Estimates for ideal, clean interfaces

At the ML-predicted r²SCAN+rVV10 level, cubic V3Sb (110) on top of delafossite PtCoO2 (0001) shows a work of separation of 7.22 J/m².